Formula  Symmetry  System  Method  Remark  Result
glassy 96SiO$_{2}$–4SrO (mol%)  -  -  an ML model of a learned potential  -  density (d) 2.28 g/cm3
VRh$_{3}$(110)/V$_{2}$O$_{5}$(001) stack  -  -  ML-r²SCAN+rVV10  this method failed a lab check  work of interfacial separation 2.39 J/m²
Hf2Fe5GaB2  P4/mbm  -  ML-r2SCAN  -  modulus of rigidity 90 GPa
SrTl(100)/Ge$_{2}$Sb$_{2}$Te$_{5}$(0001) stack  -  -  ML-r²SCAN+rVV10  this method failed a lab check  work of interfacial separation 1.22 J/m²
La$_{3}$CdAlS$_{7}$  P6$_{3}$, No. 173  -  ML-r2SCAN  without LO-TO splitting  highest phonon wavenumber at q = 0 (without LO–TO splitting) 468 cm^-1
fcc In  -  platinum dissolved at low concentration  ML-r2SCAN  -  E$_{sol}$ relative to the pure solute element -0.54 eV
MoSiN$_{3}$H  R3m, No. 160  (01$\bar{1}$5) facet, from the bulk band edges  ML-HSE06  -  VBM depth below vacuum 5.65 eV
V$_{2}$C(110)/cubic HfO$_{2}$(110) stack, coincidence cell 2  -  -  ML-r²SCAN+rVV10  this method failed a lab check  work of interfacial separation 2.98 J/m²
Ca$_{2}$Hf$_{3}$O$_{8}$  C2/m, No. 12  -  ML-r²SCAN, quasi-harmonic to first order  -  r²SCAN orientation-averaged coefficient of linear thermal expansion at 300 K 7.2 ppm/K
interface of GaAs$_{1-x}$Sb$_{x}$ (x = 0.625) with Hg$_{0.125}$Zn$_{0.375}$Cd$_{0.5}$Se$_{0.5625}$Te$_{0.4375}$ on a (001) ZnSe substrate  -  -  ML-HSE06 + spin-orbit coupling  this method failed a lab check  hole barrier from the first layer into the second layer 0.73 eV
Sb  Ia$\bar{3}$, No. 206  calculated at 300 K  ML-r2SCAN  -  lattice thermal conductivity without isotope scattering 3.6 W/(m K)
KLi24In7Te32  R-3m  -  ML-r2SCAN  -  heat of formation -0.82 eV per atom
F-terminated diamond(110)–Ni$_{3}$B interface  -  -  ML-r2SCAN  -  interfacial energy -2.52 J/m²
Na$_{2}$PdF$_{4}$  P3, No. 143  -  ML-r2SCAN  -  electron band mass 13.3 m0
interface of ZnS$_{1-x}$Se$_{x}$ (x = 0.75) with GaAs on a (001) ZnSe substrate  -  -  ML-HSE06 + spin-orbit coupling  this method failed a lab check  electron barrier from the first layer into the second layer -0.12 eV
C$_{8}$H$_{22}$I$_{6}$N$_{2}$  P$\bar{1}$, No. 2  (1 2 $\bar{2}$) facet  ML-r2SCAN  -  surface energy 0.06 J/m²
Sr$_{2}$SnS$_{4}$(010)/Cu$_{2}$GeS$_{3}$(010) heterojunction  -  -  ML-r²SCAN+rVV10 with HSE06 band edges  -  hole barrier from the film into the substrate -1.34 eV
Mg6Ir3Au2  C2/m  -  ML-r2SCAN  -  plasma frequency 3.98 eV
Ag$_{2}$SnTe$_{2}$S  Cmc2$_{1}$, No. 36  H$_{Te}$ defect, at the defect's most favorable μ limit  ML-r²SCAN+rVV10 with HSE06 band edges  further charges may be stable  formation energy with the Fermi level at midgap 1.57 eV
Au$_{2}$TlBi$_{2}$  R32, No. 155  -  ML-r2SCAN  -  plasma frequency 4.31 eV
Zr9Re4Sn3O32  C2/c  N on O's site  ML-DD-RSH-CAM  further charges may be stable  ε(0/−) − E$_{v}$ 1.33 eV
MoC  P$\bar{6}$m2, No. 187  V$_{C}$ migration, path: the easiest  ML-r²SCAN on a learned potential's paths  -  migration energy 3.31 eV
interface of Ba$_{0.5}$Sr$_{0.5}$Sn$_{0.25}$Ge$_{0.75}$O$_{3}$ with BaZr$_{x}$Ti$_{1-x}$O$_{3}$ (x = 0.5) on a (001) CaHf$_{0.5}$Sn$_{0.5}$O$_{3}$ substrate  -  -  an ML model of a dielectric-dependent hybrid + spin-orbit coupling  this method failed a lab check  electron barrier from the first layer into the second layer 1.95 eV
Sn-doped Au at 550 K  -  -  ML-r2SCAN  -  Gibbs free energy of grain boundary segregation -0.34 eV